# Neural-network predictions for known or invented materials

Crystal, Functional, Remark, Electron barrier height [eV]
PdTe2 on BP(110), ML-r²SCAN with HSE06 band edges, this method failed a lab check, 1.22
HfPt3/F-terminated diamond(110), ML-r²SCAN with HSE06 band edges, this method failed a lab check, 0.91
VPd3/GaN(10-10), ML-r²SCAN with HSE06 band edges, this method failed a lab check, 0.90
ZrB12/InGaAs2(110), ML-r²SCAN with HSE06 band edges, this method failed a lab check, -0.25
La4Rh3/diamond(111), ML-r²SCAN with HSE06 band edges, this method failed a lab check, 4.00
ScGe/AlN(0001), ML-r²SCAN with HSE06 band edges, this method failed a lab check, 2.25
Mg2Er/SiGe(110), ML-r²SCAN with HSE06 band edges, this method failed a lab check; 4f levels left out, 0.55
LaH2 on SiGe(110), ML-r²SCAN with HSE06 band edges, this method failed a lab check, 0.58
Sc2Pt on Ge(110), ML-r²SCAN with HSE06 band edges, this method failed a lab check, 0.45
NbAl3/AlP(001), ML-r²SCAN with HSE06 band edges, this method failed a lab check, 0.47
HfNi2Si2/c-BN(110), ML-r²SCAN with HSE06 band edges, this method failed a lab check, 2.88
TiAl3 on ZnTe(001), ML-r²SCAN with HSE06 band edges, this method failed a lab check, 1.09
TiAl3/Ge(111), ML-r²SCAN with HSE06 band edges, this method failed a lab check, 0.53
"MgY/Si(111), with segregated Cl", ML-r²SCAN with HSE06 band edges, this method failed a lab check, 0.35
CuAl2/diamond(111), ML-r²SCAN with HSE06 band edges, this method failed a lab check, 4.44
Ti4P3/Si(001), ML-r²SCAN with HSE06 band edges, this method failed a lab check, 0.34
"RuZn3/Si(001), with segregated Al", ML-r²SCAN with HSE06 band edges, this method failed a lab check, 0.51
Pd2B/diamond(110), ML-r²SCAN with HSE06 band edges, this method failed a lab check, 4.26
Sm/CdS(10-10), ML-r²SCAN with HSE06 band edges, this method failed a lab check; 4f levels left out, -0.19
ScB12 on SiGe(001), ML-r²SCAN with HSE06 band edges, this method failed a lab check, 0.54
"Hf5Si3 on Si(111), with segregated Zr", ML-r²SCAN with HSE06 band edges, this method failed a lab check, 0.36
ScB2/SiGe(110), ML-r²SCAN with HSE06 band edges, this method failed a lab check, 0.65
ScAl3/GaAs(110), ML-r²SCAN with HSE06 band edges, this method failed a lab check, 0.48
C49-TiSi2/α-Ga2O3(0001), ML-r²SCAN with HSE06 band edges, this method failed a lab check, 0.23
ScPd2Ga/Si(111), ML-r²SCAN with HSE06 band edges, this method failed a lab check, 0.40
"NbSn2/Si(111), with segregated Cl", ML-r²SCAN with HSE06 band edges, this method failed a lab check, 0.48
VCoSi/InAlAs2(001), ML-r²SCAN with HSE06 band edges, this method failed a lab check, 0.62
Zr3Si2/GaN(10-10), ML-r²SCAN with HSE06 band edges, this method failed a lab check, 0.77
Ni/3C-SiC(001), ML-r²SCAN with HSE06 band edges, this method failed a lab check, 0.70
"Ti3Au on Si(001), with segregated B", ML-r²SCAN with HSE06 band edges, this method failed a lab check, 0.30
ScRh3/GaN(0001), ML-r²SCAN with HSE06 band edges, this method failed a lab check, 1.45
V3Pd on InAs(001), ML-r²SCAN with HSE06 band edges, this method failed a lab check, -0.31